Approximate values from a learned model for materials that may not exist (not first-principles results):

* AuSbO3 (C2/m): ML-HSE estimated band gap 0.58 eV